Learned estimates of DFT results for known or invented materials (not simulated directly):

Mg2Zr3O8 (C2/m)
functional: ML-hybrid DFT (HSE06)
estimated band gap: 5.3 eV

Ca2Ti7O16 (P-421c)
functional: ML-hybrid DFT (HSE06)
estimated band gap: 4.1 eV

GdLu6AlMo12O48 (P1)
functional: ML-hybrid DFT (HSE06)
estimated band gap: 5.0 eV

Cd2Ge2Sb3P (C2)
functional: ML-HSE06 with spin-orbit coupling
estimated band gap: 0.3 eV

Ba2CaRuSb3 (Cmce)
functional: ML-hybrid DFT (HSE06)
estimated band gap: 0.0 eV

BaSi3GeO9 (P-1)
functional: ML-hybrid DFT (HSE06)
estimated band gap: 6.3 eV

CsGaN2 (P212121)
functional: ML-hybrid DFT (HSE06)
estimated band gap: 3.1 eV

Sr2LaBiO6 (P42mc)
functional: ML-hybrid DFT (HSE06)
estimated band gap: 3.3 eV

LaAsS3 (P21/c)
functional: an ML model of an optimally tuned hybrid with spin-orbit coupling
estimated band gap: 3.0 eV

Cu2PtN (C2)
functional: ML-hybrid DFT (HSE06)
estimated band gap: 0.0 eV

NH4Na2Tl3Be2BiAlF14 (P1)
functional: ML-hybrid DFT (HSE06)
estimated band gap: 5.1 eV

VSbS4 (C2/m)
functional: ML-hybrid DFT (HSE06)
estimated band gap: 1.0 eV

Cs4Mg2Be6As3PH8 (Ibam)
functional: ML-hybrid DFT (HSE06)
estimated band gap: 2.9 eV

RbNa7Sr8As8 (P-62m)
functional: ML-hybrid DFT (HSE06)
estimated band gap: 1.5 eV

Ni5SiP (P4/mmm)
functional: ML-hybrid DFT (HSE06)
estimated band gap: 0.0 eV

Sr8Fe12O24TeSe (P-43m)
functional: ML-GW (G0W0 from r2SCAN)
estimated band gap: 2.7 eV

K3Y2NpS6 (C2/m)
functional: ML-hybrid DFT (HSE06)
estimated band gap: 2.0 eV

SrCa3BeCd3Br16 (P1)
functional: ML-hybrid DFT (HSE06)
estimated band gap: 4.4 eV

RhPS (P21)
functional: ML-hybrid DFT (HSE06)
estimated band gap: 2.0 eV

SrGeS2 (P21)
functional: ML-hybrid DFT (HSE06)
estimated band gap: 2.0 eV

PtCr2O8 (C2)
functional: ML-hybrid DFT (HSE06)
estimated band gap: 2.3 eV

Ba4Sc2Zr2O11 (P4/mmm)
functional: ML-hybrid DFT (HSE06)
estimated band gap: 3.7 eV

CaVSiO5 (P21/c)
functional: ML-hybrid DFT (HSE06)
estimated band gap: 2.7 eV

Mg2Sc2Te5 (P-3m1)
functional: ML-hybrid DFT (HSE06)
estimated band gap: 1.3 eV

CaPb4Se5 (R-3m)
functional: ML-hybrid DFT (HSE06)
estimated band gap: 1.1 eV

La2GeS (Pmmn)
functional: ML-hybrid DFT (HSE06)
estimated band gap: 0.0 eV

Cs2KSbF6 (Fm-3m)
functional: ML-hybrid DFT (HSE06)
estimated band gap: 5.4 eV

Li2GeSeS2 (Cmc21)
functional: ML-G0W0 with spin-orbit coupling
estimated band gap: 3.9 eV

NaCd2GaTe4 (Pc)
functional: ML-HSE06+D3
estimated band gap: 1.9 eV

Ca5Sn2 (Cccm)
functional: ML-hybrid DFT (HSE06)
estimated band gap: 0.1 eV

KYZn4Te4S2 (P-3m1)
functional: ML-hybrid DFT (HSE06)
estimated band gap: 1.9 eV

Cs2K3RbOs2S8 (P-3m1)
functional: ML-hybrid DFT (HSE06)
estimated band gap: 1.2 eV